ML-r2SCAN gives Ag7Cl8PSe5 (P21/c) a Poisson ratio of 0.37.

ML-r2SCAN predicts that As2BiLiO7 (C2) has a Poisson ratio of 0.32.